Surrogate-model predictions

ML-estimated hybrid DFT (HSE06) run on monoclinic HfO2 [P21/c], arsenic at the hafnium position neighboring strontium at the hafnium position finished: binding energy (positive if they attract) (As_Hf(-3) + Sr_Hf(-2) → As_Hf–Sr_Hf(-5)) = -0.87 eV